the Al(Br) alloy at 850 K was studied in ML-DFT-r2SCAN, where its grain boundary segregation free energy equals -1.6 eV.
Within ML-DFT-r2SCAN, a (001) slab of LiSr2NH2 (#62) (from the bulk band edges) is found to have a valence band maximum below the vacuum level of 3.6 eV.
a ScCr contact on indium phosphide (110) was studied in ML-r2SCAN with HSE06 band edges (remark: this method failed a lab check), where its electron Schottky barrier equals 0.2 eV.
non-crystalline Zr0.42Al0.32La0.26O1.71 was studied in ML-r2SCAN with HSE06's shift (remark: a learned potential made the glass; this method failed a lab check), where its estimated optical gap E_opt from Tauc extrapolation equals 5.4 eV.
Within ML-DFT-r2SCAN, the (001) surface of Ca3Hf2O7 (I4/mmm) is found to have a valence band maximum below the vacuum level of 5.0 eV.
2L-Lu2S2Se was studied in ML-r2SCAN+rVV10 (remark: this method failed a lab check), where its reversible work of separation per unit interface area equals 0.30 J m-2.
dimolybdenum nitride (001) with a Fe3Al2Si4(010) overlayer was studied in ML-r2SCAN+rVV10 (remark: this method failed a lab check), where its work of separation (WoS) equals 3.5 J m-2.
amorphous Hf49Si27Al24 oxide was studied in ML-DFT-r2SCAN (remark: a learned potential made the glass), where its static k value equals 11.
Ba6HfO8 (#225) was studied in ML-DFT-r2SCAN (remark: without LO-TO splitting), where its highest Γ-point phonon frequency equals 552 1/cm.
A (110) slab of Ba2InAsTe5 (#36) was studied in ML-r2SCAN+rVV10, where its valence band maximum below the vacuum level equals 4.8 eV.
Within ML-DFT-PBEsol, a (01-1) slab of Ca2Zr5V2C6N4 (#2) is found to have a surface energy of 1.2 J m-2.
a Lu5Si3 contact on diamond(111) was studied in ML-DFT-r2SCAN, where its interface energy per unit area equals 3.0 J m-2.
A (221) slab of Al3Be5 (#65) was studied in ML-DFT-r2SCAN, where its r2SCAN-calculated nitrogen adsorption energy ΔE_N equals -1.8 eV.
Within ML-r2SCAN+rVV10, the (210) surface of Sr2P2O7 (Pnma) is found to have a surface energy of 0.8 J m-2.
Within ML-DFT-r2SCAN, Ca2MgIr4Ge3 (P-4m2) is found to have an intraband plasma frequency of 3.6 eV.
a Zr2Ga contact on germanium(100) was studied in ML-r2SCAN with HSE06 band edges (remark: this method failed a lab check), where its electron Schottky barrier equals 0.4 eV.
Within ML-r2SCAN+rVV10 with HSE06 band edges, palladium(001) on a strontium hafnate (001) substrate is found to have an electron Schottky barrier of 2.7 eV.
Within ML-DFT-r2SCAN, a (211) slab of Na3SrTa4O12 (#105) is found to have a surface energy of 1.3 J m-2.
Within ML-r2SCAN+U, Mn3Zn2Fe6NiO18 (R3) (remark: without LO-TO splitting) is found to have a highest Γ-point phonon frequency of 677 1/cm.
A (100) slab of Mn5Pt6Al (#65) was studied in ML-DFT-r2SCAN, where its surface energy equals 2.0 J m-2.
Within an ML model of a dielectric-dependent hybrid + SOC, the junction between strontium titanate and silver niobate, coherently strained to (001)-oriented Ba0.5Pb0.5Zr0.5Ti0.5O3 (remark: this method failed a lab check) is found to have a hole barrier from SrTiO3 into AgNbO3 of -0.4 eV.
ScZnGa2 (#123) was studied in ML-DFT-r2SCAN, where its room-temperature resistivity equals 10 μΩ·cm.
indium phosphide (110)/barium stannate (110), coincidence cell 2 was studied in ML-r2SCAN+rVV10 with HSE06 band edges, where its hole barrier from InP into BaSnO3 equals 2.6 eV.
Within ML-r2SCAN+rVV10, sodium phosphide (0001) with a copper(111) overlayer (remark: this method failed a lab check) is found to have a work of separation (WoS) of 0.9 J m-2.
Within ML-DFT-r2SCAN, dilute-limit Cu incorporation in bcc zinc is found to have a ΔH_sol (elemental solute reference) of 0.1 eV.
Within ML-DFT-HSE06, non-crystalline As10Sb29Si14Te47 (remark: a learned potential made the glass) is found to have an estimated band gap excluding tail states of 1.4 eV.
Li on Zn's site in MgZn2Se3 (Cc) (in the growth that favours it most) was studied in ML-r2SCAN with HSE06 band edges (remark: further charges may be stable), where its formation energy (EF = Eg/2) equals 0.1 eV.
A Vac_Al center in Ca2Al2Ge2Te (#186) was studied in ML-DFT-HSE06 (remark: further charges may be stable), where its trap level Et − Ev (+1/0) equals 0.1 eV.
Sc2PdSn (#11) was studied in ML-r2SCAN, from the Fermi surface, where its average plasma frequency equals 1.7 eV.
PbSe3O4 (#2) was studied in ML-r2SCAN and r2SCAN+rVV10, where its optical permittivity ε_opt equals 4.7.
Within ML-DFT-r2SCAN, largely disordered Y3Ru on amorphous HfO2 with 4.5 O/nm² between them (remark: a learned potential made the glass) is found to have an unrelaxed Wad of 3.9 J m-2.
Within an ML model of a learned potential, non-crystalline S26Sb5Te69 is found to have a ρ of 5.2 g/cm3.